ML estimates for real and hypothetical materials.

glassy germanium-tellurium-selenium (32 at.% Ge, 32 at.% Te and 36 at.% Se) by ML-r²SCAN+rVV10 (remark: a learned potential made the glass) => mean coordination 3
Ca4Re4O11 [C2, No. 5] by ML-r²SCAN => largest atomic moment 0.6 μB